Neural-network predictions for materials that may not exist

We ran ML-r2SCAN on NiHfSi3O9 (P-6c2, no. 188) and found that its largest piezoelectric energy harvesting (PEH) figure of merit is 0.21 GPa.

When Sr2CdSe3 (Pnma, no. 62) is calculated with ML-r²SCAN+rVV10 shifted to the HSE06 gap, the RI at 589 nm (along c) is 2.55.

We ran ML-r2SCAN on AuMoSi (Pnma, no. 62) and found that its figure of merit ρλ along the optimal transport axis is 13.7 ×10⁻¹⁶ Ω m².

We ran ML-r²SCAN+rVV10 on PAs3 (Pmm2, no. 25) and found that its lowest plasmon energy ħω_pl is 18.5 eV.

We ran ML-r2SCAN on Cu2SiBi2P3SeS2 (Cc, no. 9) and found that its hole-polaron binding energy Eb is 13.9 meV.

We ran ML-r2SCAN on ScTi2Cu6 (R-3m, no. 166) and found that its imaginary part of the dielectric constant due to interband transitions at 3 eV is 11.7.

We ran ML-r2SCAN on Zn2Ge6PdAu21 (Cm, no. 8) and found that its stiffness coefficient c66 is 18.9 GPa.

We ran ML-r2SCAN on SrRh4Ni3 (C2/m) and found that its ρ × λ (worst axis) is 20.8 ×10⁻¹⁶ Ω m².